Approximate values from a learned model for materials that may not exist (not simulated directly).

ML-r2SCAN + spin-orbit coupling run on BiAcOSe2 (space group P4/nmm) finished: valence-band spin splitting = 0.00 meV
ML-r²SCAN run on Ni2Nb3V (space group Fmm2) finished: spectral width of the hyperbolic regime = 0.000 eV